Machine-learning estimates, not calculations

Formula  Space group  System  Functional  Remark  Result
Ga2O3  -  Mo_int, q = +6, β-phase  ML-predicted r2SCAN  -  diffusion barrier 1.88 eV
4H-SiC  -  Cl on Si's site next to Sr on Si's site  ML-predicted HSE06  -  charge-conserving binding energy for Cl_Si(+2) + Sr_Si(0) → Cl_Si–Sr_Si(+2) 1.91 eV
wurtzite GaN  P63mc  P occupying one Ga site and a single Mg atom replacing Ga side by side  ML-predicted HSE06  -  binding energy, neutral complex from neutral partners 3.77 eV
bulk 2H-WSe2  -  nearest-neighbor pair of oxygen replacing a selenium atom and beryllium at a tungsten site  ML-estimated HSE06  shallow levels aren't counted  thermodynamic -3/-4 level above the valence band 1.44 eV
IGZO  P2/m  interstitial vanadium atom next to a zinc vacancy, ordered alloy structure  ML-DFT-HSE06  shallow levels aren't counted  (+2/+1) level relative to the valence band maximum 0.27 eV
fluorite CaF2  -  Mo_Ca-Te_F pair  ML-HSE06  shallow levels aren't counted  (-1/-2) level measured from the valence band maximum 8.65 eV
bulk hexagonal BN  -  Ag on B's site next to Al on B's site  surrogate HSE06  -  fixed-charge binding energy for Ag_B(-1) + Al_B(0) → Ag_B–Al_B(-1) 0.6 eV
Y2O3  Ia-3  migration of interstitial P, bixbyite, charge -1  surrogate HSE06  -  diffusion barrier 1.45 eV
rhombohedral LaAlO3  -  nearest-neighbour configuration of N occupying one O site and the S-on-O substitution  estimated HSE06  shallow levels aren't counted  +5/+3 level relative to the VBM 0.98 eV
zinc-blende CdTe  F-43m  Al on Cd's site next to F on Te's site  ML-estimated HSE06  shallow levels aren't counted  ε(+2/0) measured down from the conduction band edge 0.39 eV
diamond cubic Si  -  interstitial H paired with a Na interstitial  surrogate HSE06  -  association energy for H_i(-1) + Na_i(+1) → H_i–Na_i(0) 1 eV
monoclinic HfO2  P21/c  complex of an interstitial O atom and Ba occupying one Hf site at nearest-neighbour separation  ML-estimated HSE06  -  complex binding energy, Ba_Hf(-2) + O_i(0) → Ba_Hf–O_i(-2) 0.97 eV